These calculated values have been blurred a little, so none is exact

approximate r2SCAN run on tetragonal SnO (space group P4/nmm, No. 129), Br_i migration, q = +1 finished: 2D migration barrier in the (0 0 1) plane = 1.19 eV
approximate HSE06 run on hexagonal La2O3, substitutional Zr impurity at the La site complexed with a substitutional Sr impurity at the La site (remark: the host may rearrange around Sr_La–Zr_La(+1); the host may rearrange around Sr_La(+1)) finished: E_bind (positive if bound) for Fermi level at the host's own trapped hole's level = 0.23 eV
approximate HSE06 run on zinc-blende BN (space group F-43m, No. 216), O_i migration, q = 0 finished: migration barrier for 3D percolation = 2.27 eV
approximate HSE06 run on corundum (Al2O3), substitutional Hf impurity at the Al site complexed with a substitutional Ca impurity at the Al site finished: (0/-1) CTL above the VBM = 7.6 eV